A fitted model's guesses for known or invented materials (not simulated directly):

When 62BaO–23.9ZrO$_{2}$–8.7Al$_{2}$O$_{3}$–5.4SiO$_{2}$ glass (mol%) is calculated with ML-r2SCAN+rVV10 (remark: a learned potential made the glass), the E is 56 GPa.